Surrogate-model predictions

| Crystal | Space group | System | Theory | Association energy for Ca_Ga(-1) + Ge_Ga(+1) → Ca_Ga–Ge_Ga(0) [eV] |
|---|---|---|---|---|
| wurtzite GaN | P63mc | Ca_Ga-Ge_Ga pair | ML-predicted HSE06 | 0.56 |